Machine-learning estimates, not calculations

Formula	Method	Remark	Result
Fm-3m VH2(111) on Im-3m Nb(111)	surrogate r²SCAN+rVV10	-	work of separation per unit area 3.23 J/m^2
α-W(110)/Hf3Si2(111)	surrogate r²SCAN+rVV10	-	work of separation per unit area 4.74 J/m^2
Pm-3m ZrRu(111) on P63/mmc ZrNi3(0001)	surrogate r²SCAN+rVV10	-	work of separation per unit area 4.07 J/m^2
Pt3Sn(111)/Ru-ended RuSi(111) (caesium chloride structure) stack	surrogate r²SCAN+rVV10	this method has passed no lab check, and failed one on pairs that react	interface separation energy 3.1 J/m^2
Co2B(110)/CaIr2P2(10-10)	surrogate r²SCAN+rVV10	this method failed a lab check: work of separation	work of separation per unit area 2.74 J/m^2
TaAs2(10-1)/Mg(0001)	surrogate r²SCAN+rVV10	-	work of separation per unit area 1.42 J/m^2
YPt3(110)/LaCu2(0001)	surrogate r²SCAN+rVV10	-	work of separation per unit area 3.78 J/m^2
Fd-3m LaNi2(110) on Pm-3m TiTc(110)	surrogate r²SCAN+rVV10	-	work of separation per unit area 3.53 J/m^2